Surrogate-model predictions

Crystal, Symmetry, System, Method, Result
4H-SiC, -, Re in place of one Si atom next to substitutional W on the Si sublattice, ML-HSE06, binding energy with pair and constituents neutral 0.78 eV
LiTaO3, -, "Br atom at an interstitial site, q = -1, rhombohedral", ML-estimated r2SCAN, migration barrier 1.19 eV
baddeleyite-type HfO2, -, one Be atom in an interstitial position next to one Ti atom in place of a host Hf atom, surrogate HSE06, fixed-charge binding energy (q = +2) 0.41 eV
HfZrO4, Pc, "Na-on-Zr substitution and one F atom in place of a host O atom side by side, an ordered alloy", ML-HSE06, binding energy when E_F lies at the conduction band's bottom 0.54 eV